Sc5C2Br9 [P-1, No. 2] by ML-r²SCAN+D4 → bulk elastic modulus 23.3 GPa